# ML estimates for real and hypothetical materials

ML-HSE06 run on KAu(NO3)4 [P21/c] finished: electronic permittivity = 2.51